Estimated by a model fitted to DFT

ferroelectric orthorhombic HfO2, substitutional Re impurity at the Hf site paired with a native O interstitial (Re_Hf–O_i) / ML-estimated DFT-HSE06 / binding energy (positive if they attract) (Re_Hf(-3) + O_i(-2) → Re_Hf–O_i(-5)) -0.23 eV